Properties predicted by machine learning for materials that may not exist (not simulated directly):

- Sr3SbN (Pm-3m): ML-r2SCAN meta-GGA hole effective mass mp* 0.37 m0
- BaUSi2O8 (Cmcm), vacancy-mediated O self-diffusion, ion charge: -2, path: the easiest: ML-r2SCAN on a learned potential's paths migration barrier Em 0.69 eV
- Tm2Sc6NO14 (P1): ML-r2SCAN meta-GGA G 74 GPa
- Ti2SnH6C2O6 (P-1): ML-r2SCAN+U+rVV10 and HSE06 static εr 10.4